Task: estimate the ML-r²SCAN+rVV10 with HSE06 band edges result for rhombohedral AgScO2(01-12) on a hexagonal BaAgP(11-20) substrate, lattice match 3.
Answer: valence-band offset (AgScO2 minus BaAgP) -2.3 eV

Task: estimate the ML-r2SCAN meta-GGA result for LiCoTiTe4 (space group Cm).
Answer: bulk modulus B 33 GPa

Task: estimate the ML-r²SCAN with HSE06 band edges result for a substitutional K impurity at the Sr site (K_Sr) in monoclinic SrCa5O6 (space group C2/m) (in the growth that favours it most) (remark: further charges may be stable).
Answer: E_form (E_F at midgap) -0.8 eV

Q: What does an ML model of a dielectric-dependent hybrid+SOC give for the LaSc0.5Al0.5O3/SrZrO3 interface, pseudomorphic on Ba0.5Sr0.5Sn0.25Ge0.75O3(001) (remark: this method failed a lab check)?
A: The conduction-band offset (SrZrO3 minus LaAl0.5Sc0.5O3) is -0.9 eV.

Q: What does ML-GGA-PBEsol give for cubic Mo4Si (100) (space group P2_13)?
A: The vacuum work function is 4.3 eV.

Q: What does ML-r2SCAN meta-GGA give for crystalline Ti deposited on a-SiO2 (remark: a learned potential made the glass; this method failed a lab check)?
A: The effective work function is 3.7 eV.

Q: What does ML-r2SCAN meta-GGA give for tetragonal Mg2GeSiP4 (space group I-4)?
A: The optical permittivity ε_opt is 8.

Task: estimate the ML-r2SCAN meta-GGA result for orthorhombic Sr3LaH9 (space group Pmma).
Answer: CBM effective mass 0.9 mₑ

Task: estimate the ML-r2SCAN meta-GGA result for a stack with a mixed oxide of tungsten (50%) and strontium (50%) between amorphous SiO2 and amorphous HfO2 (remark: a learned potential made the glass; this method failed a lab check; the HfO2 is largely crystalline).
Answer: Vth change -0.67 V

Task: estimate the ML-r²SCAN with HSE06 band edges result for O on F's site in Ba3Al2F12 (space group Pnnm) (remark: further charges may be stable).
Answer: transition level ε(0/−1) measured from the VBM 3.5 eV

Q: What does ML-DD-r²SCANH with spin-orbit coupling give for KH3Se2O6 (space group Pbcn)?
A: The predicted E_gap is 8.0 eV.

Task: estimate the ML-r2SCAN meta-GGA result for Ca15HgO16 (space group Im-3m).
Answer: effective mass (holes) 1.7 mₑ

Task: estimate the ML-r²SCAN+rVV10 result for amorphous Sn69Si20Ga11 oxide (remark: a learned potential made the glass).
Answer: elastic modulus 109 GPa

Q: What does ML-r2SCAN meta-GGA give for Sr2NiAuZn4 (space group Amm2)?
A: The bulk modulus B is 53 GPa.

Task: estimate the ML-r²SCAN+rVV10 with HSE06 band edges result for 1L GeS/ZrTe2 (remark: this method failed a lab check).
Answer: E_c − E_F at the interface 1.8 eV

Q: What does ML-r²SCAN+rVV10 give for a film of orthorhombic ZrSi(010) on hexagonal Li3P(0001), lattice match 2 (remark: this method failed a lab check)?
A: The W_sep is 0.9 J/m2.